Values estimated by a neural network for real and hypothetical materials (not calculations):

non-crystalline Al<sub>0.52</sub>Ti<sub>0.3</sub>Ge<sub>0.18</sub>O<sub>x</sub>N<sub>y</sub> (N/(N+O) = 0.13)
functional: ML-r²SCAN+rVV10
remark: a learned potential made the glass
formation energy per atom: -2.72 eV per atom

RhRu<sub>4</sub>ZnVTi<sub>4</sub> (110) [C2, No. 5]
functional: ML-r2SCAN
r²SCAN ΔE<sub>ads</sub>(O): -2.36 eV

Pt(001) on LiCl(110) (rock salt structure)
functional: ML-r²SCAN+rVV10
remark: this method failed a lab check
work of separation (WoS): 0.77 J/m2

potassium chromium cadmium oxide K<sub>7</sub>CrCd<sub>2</sub>O<sub>12</sub> [R3m, No. 160]
functional: ML-r2SCAN
remark: without LO-TO splitting
highest optical phonon frequency at Γ: 924 cm⁻¹

Mg4Mn9O13 [R3m]
functional: ML-HSE06
predicted energy band gap: 2.89 eV

calcium palladium oxide Ca<sub>2</sub>PdO<sub>4</sub> [Pbam, No. 55]
functional: ML-r²SCAN+rVV10
isotopically pure average lattice thermal conductivity at 300 K (r2SCAN, BTE): 17.5 W/m·K

Y2WIr3 [P63/mmc]
functional: ML-r2SCAN
plasma frequency: 3.72 eV

silver orthosilicate (110) on a lutetium oxide (100) substrate
functional: ML-r²SCAN+rVV10
remark: this method failed a lab check
work of interfacial separation: 1.89 J/m2

protactinium plutonium oxide Pa<sub>3</sub>PuO<sub>8</sub> [Pm-3m, No. 221]
functional: ML-r2SCAN
predicted energy band gap: 0.00 eV

gallium arsenide/In<sub>0.625</sub>Al<sub>0.1875</sub>Ga<sub>0.1875</sub>As heterostructure, coherently strained to (001)-oriented GaSb
functional: ML-HSE06 with spin–orbit coupling
remark: this method failed a lab check
valence-band offset (GaAs minus In<sub>0.625</sub>Al<sub>0.1875</sub>Ga<sub>0.1875</sub>As): 0.31 eV

Sc-Cu-Ga compound Sc<sub>3</sub>Cu<sub>2</sub>Ga<sub>2</sub> [Pbcm, No. 57]
functional: ML-r2SCAN
predicted energy band gap: 0.00 eV

Mg4Hf4O11 [Pm], (010) surface, from the bulk band edges
functional: ML-r2SCAN
IP: 3.06 eV

ordered Hf<sub>0.875</sub>Zr<sub>0.125</sub>O<sub>2</sub> [I-4m2, No. 119], O vacancy (V<sub>O</sub>) diffusion, ion charge: -2, path: the easiest
functional: ML-HSE06 on a learned potential's paths
migration energy: 0.31 eV

cadmium manganese oxide CdMnO<sub>3</sub> [R-3c, No. 167]
functional: ML-r²SCAN+U
rigidity modulus: 98 GPa

P63/mmc Pt2B(0001) on C2/m AlNbO4(001)
functional: ML-r²SCAN+rVV10 with HSE06 band edges
remark: this method failed a lab check
Schottky barrier Φ<sub>n</sub>: 1.09 eV

non-crystalline Si<sub>0.64</sub>Al<sub>0.27</sub>Sr<sub>0.09</sub>O<sub>1.775</sub>
functional: ML-r2SCAN
remark: a learned potential made the glass
predicted E<sub>g</sub> including tail states: 4.59 eV